Estimates, from a fitted model

Columns: ML-estimated bandgap [eV]; ML-estimated formation enthalpy per atom [eV/atom]; ML-estimated melting temperature [K]; ML-estimated coefficient of thermal conductivity [W/(m K)]; ML-estimated Debye temperature [kelvin]
Bi1 Cr1 Se3: 0.38 -0.52 1173 1.00 206
Lu0.54Pr0.46VO4: 3.4 -3.1 1972 5.9 391
CuCl<sub>1.8</sub>Br<sub>0.2</sub>: 2.1 -0.73 575 1.41 174
Al2 Ba1 Bi2 O7: 3.6 -2.5 1515 1.60 289
Er1 La1 Mo2 O11 Zn2: 3.3 -2.6 1524 1.70 355
PbPS<sub>2.37</sub>Te<sub>0.63</sub>: 2.0 -0.40 981 0.66 171
Nd3 O8 Pb1 Pr1: 2.9 -3.1 2098 1.46 361
Mg<sub>0.9</sub>Hg<sub>0.1</sub>O: 4.6 -2.8 2164 5.7 663
Ca5 P4: 1.3 -1.3 1795 2.51 376
Ag3 Li1 Se4 Ti1: 1.7 -0.69 1065 0.63 174
Ag1 Cs1 Se1: 1.7 -0.8 1003 0.59 142
PI<sub>0.1</sub>Cl<sub>2.9</sub>O: 4.9 -1.2 299 0.87 166
Ga<sub>0.9</sub>Hg<sub>0.2</sub>Sb<sub>0.8</sub>Te<sub>0.1</sub>: 0.54 -0.20 880 2.75 227
Zn<sub>0.5</sub>Cd<sub>0.5</sub>O: 2.7 -1.5 1722 10.3 340
Bi<sub>0.06</sub>Sb<sub>1.94</sub>S<sub>3</sub>: 1.6 -0.28 831 1.03 212
Si<sub>0.96</sub>Sn<sub>0.04</sub>P: 1.7 -0.28 1124 14.7 367
CsMn0.5Sr0.5Sb: 0.9 -0.71 1131 0.80 141
CoMn(GeO3)2: 3.0 -1.9 1452 3.96 450
barium gadolinium tantalate (Ba<sub>2</sub>GdTaO<sub>6</sub>): 4.6 -3.4 2614 2.83 388
Zn<sub>0.75</sub>Cd<sub>0.25</sub>Al<sub>4</sub>As<sub>4</sub>Se: 2.2 -0.64 1734 8.3 337
RbNOF2: 4.2 -1.4 453 0.88 177
Tb4H6C3Br6: 2.6 -1.2 963 1.82 202
TeAs<sub>0.9</sub>Sb<sub>0.1</sub>: 0.66 -0.07 704 0.86 193
Bi2 Cd3 Na6 Se21 Sn6: 1.6 -0.66 846 0.54 163
Ge1 Pt1 Sb1: 0.57 -0.47 1313 7.5 311
Cu<sub>1.72</sub>Zn<sub>0.28</sub>O: 2.0 -0.70 1358 2.39 227
Mo0.44W0.56S2: 2.0 -0.9 1569 78 279
S5 Tl2 Zn2 Zr1: 1.9 -1.1 1229 0.75 219
Ba4 S9 Sb2 Si1: 2.3 -1.5 1339 0.69 214
CaSn2S3: 1.3 -1.1 1176 1.04 268
Er0.5Tm1.5CoMnO6: 1.5 -2.9 1841 2.01 434
RbEr2AsRh1.75S5.25 (C2/c): 1.6 -1.4 1438 1.43 241